Estimates, from a fitted model

For each compound: ML-estimated direct gap [eV]; ML-estimated formation enthalpy [eV/atom]; ML-estimated Debye temperature Θ_D [K]
RbGeAs: 0.92 -0.40 220
Sr₃Te₈Ag₂Sn₂: 0.96 -0.87 160
Ni₀.₀₀₁Te₀.₀₁₉WSe₁.₉₆: 1.57 -0.62 230
Na₃Sm₄YSe₂Cl₁₄: 4.27 -2.41 210
KTe₃: 0.81 -0.48 150
Rb₃SrZr₄Ag₃O₁₂: 3.74 -2.64 360
Cs₂AgBiBr₅.₁₁I₀.₈₉: 2.51 -1.22 130
Li₆AsH₅S₂N₂: 3.87 -0.72 380